Estimated by a model fitted to DFT

ML-r2SCAN+rVV10 gives nickel monosilicide (001) on top of Ba4As2O(001) (remark: this method failed a lab check: work of separation) a work per unit area to separate the interface into two free surfaces of 1.6 J/m2.

ML-r2SCAN+rVV10 predicts that Fd-3m Ge(110) on Fm-3m LuN(100) has a work per unit area to separate the interface into two free surfaces of 1 J/m2.